According to ML-r²SCAN, BaZn₂GaAl (I4mm) has a reflectance (633 nm) of 52.1 %.
At the ML-r²SCAN level, MoMnNi₂ (I4/mmm) shows a reflectance (633 nm) of 61.1 %.
According to ML-r²SCAN, LaPtAu (P6̄2m) has a reflectance (633 nm) of 46.2 %.
At the ML-r²SCAN level, TaNbOs₆ (P6̄m2) shows a reflectance (633 nm) of 54.2 %.
According to ML-r²SCAN, YZnFe₄Si₄Ni₄ (P1̄) has a reflectance (633 nm) of 53.8 %.
According to ML-r²SCAN, YRu2SiP (I4mm) has a reflectance (633 nm) of 43.8 %.
According to ML-r²SCAN, Mg₅AlIn₆Ge₂ (P3̄m1) has a reflectance (633 nm) of 79.7 %.
According to ML-r²SCAN, Hf₂SAl₃ (R3̄m) has a reflectance (633 nm) of 56.3 %.
According to ML-r²SCAN, SrMo₂InGe (P4/nmm) has a reflectance (633 nm) of 52.9 %.
At the ML-r²SCAN level, Sb₄GaSeS₂ (P2/m) shows a reflectance (633 nm) of 54.0 %.
According to ML-r²SCAN, Ti₃Rh₂Os (P3̄m1) has a reflectance (633 nm) of 48.1 %.
At the ML-r²SCAN level, Mg₃Al₃Fe₈Si₇B₈ (P3m1) shows a reflectance (633 nm) of 46.7 %.